Machine-learning estimates, not calculations

According to estimated r2SCAN+rVV10, Cmcm ZrSi2(010) on Pm-3m Cu3Au(100) has a work of separation (WoS) of 4.27 J m⁻².
At the estimated r2SCAN+rVV10 level, HfO2(011) [Pbca] on hexagonal GaN(11-20) shows a work of separation (WoS) of 1.7 J m⁻².